Calculated results with some random noise added

Calculations on the oxygen–chlorine complex (O_{S}–Cl_{S}) in molybdenite (moly disulfide) (P6_3/mmc) with approximate HSE06 yield a binding energy (positive if they attract) (between neutral defects) of 0.64 eV. With approximate HSE06, we obtain for the vacancy–magnesium complex (V_{Ga}–Mg_{Ga}) in zinc-blende gallium monophosphide (F-43m) (remark: Mg_Ga–v_Ga can rearrange into a lower defect) a transition level above valence band (-3/-4) of 1.78 eV. With approximate HSE06, we obtain for the nitrogen–nitrogen complex (N_{O}–N_{O}) in beta-gallium sesquioxide (C2/m) a binding energy (positive if they attract) (between neutral defects) of 1.78 eV. With approximate HSE06, we obtain for the vacancy–nitrogen complex (V_{O}–N_{O}) in hafnium zirconate (Pc) (an ordered alloy) (remark: a level of N_O–v_O may be missing) a binding energy (positive if they attract) (between neutral defects) of 3.08 eV. Calculations on the lithium–fluorine complex (Li_{Ga}–F_{N}) in wurtzite gallium mononitride (P6_3mc) with approximate HSE06 yield a transition level above valence band (+1/0) of 0.68 eV. Calculations on the vacancy–magnesium complex (V_{Zn}–Mg_{Zn}) in wurtzite zinc monoxide (P6_3mc) with approximate HSE06 yield a binding energy (positive if they attract) (Mg_Zn(0) + v_Zn(0) → Mg_Zn–v_Zn(0)) of 0.2 eV. Calculations on Au on Si's site next to Se on Si's site in diamond cubic Si (Fd-3m) with approximate HSE06 yield a binding energy (positive if they attract) (between neutral defects) of 2.37 eV. Calculations on the zinc–zinc complex (Zn_{Sn}–Zn_{Sn}) in tetragonal rutile tin(IV) oxide with approximate HSE06 (remark: Zn_Sn–Zn_Sn(-4) may not be converged) yield a binding energy (positive if they attract) (Zn_Sn(-2) + Zn_Sn(-2) → Zn_Sn–Zn_Sn(-4)) of -1.28 eV. Calculations on the hydrogen–arsenic complex (H_{i}–As_{Si}) in alpha-quartz silicon(IV) oxide with approximate HSE06 yield a binding energy (positive if they attract) (between neutral defects) of 4.52 eV. With approximate HSE06, we obtain for B on Si's site next to Si on N's site in beta-Si3N4 (P63/m) (remark: B_Si–Si_N can rearrange into a lower defect) a transition level above valence band (+2/+1) of 1.61 eV. With approximate r²SCAN, we obtain for interstitial sulfur (S_{i}) diffusion in ordered zinc-blende GeSi (F-43m) (charge state 0) (remark: The program warned of excitonic_instability at the lowest form or on the highest hop, so an electronic state may not be the lowest; At the highest saddle the closed shell isn't the lowest electronic state) a migration barrier (in all three dimensions) of 1.27 eV. With approximate HSE06, we obtain for Cl on C's site next to interstitial H in 4H-SiC (P63mc) a binding energy (positive if they attract) (Cl_C(+2) + H_i(-1) → Cl_C–H_i(+1)) of 2.19 eV. Calculations on the silicon–nitrogen complex (Si_{Ge}–N_{O}) in alpha-quartz germanium(IV) oxide (P3_121) with approximate HSE06 yield a binding energy (positive if they attract) (N_O(-1) + Si_Ge(0) → N_O–Si_Ge(-1)) of 0.03 eV. With approximate r²SCAN, we obtain for migration of the La_{B}–V_{B} pair in zinc-blende boron monoarsenide (F-43m) (charge state -3) a migration barrier (in all three dimensions) of 3.55 eV. Calculations on As migration by the interstitial mechanism in LiTaO3 (R3c) (rhombohedral, charge +5) with approximate r²SCAN (remark: The lowest form's or the saddle's largest moves, in the smaller cell and then in HSE06, add up to over 0.8 Å, so HSE06's value is less sure) yield a migration barrier (in all three dimensions) of 2.85 eV. With approximate r²SCAN, we obtain for Ta migration by the interstitial mechanism in Al2O3 (R-3c) (corundum, charge +2, unpaired electrons: 1) a migration barrier (along [0 0 1]) of 2.78 eV.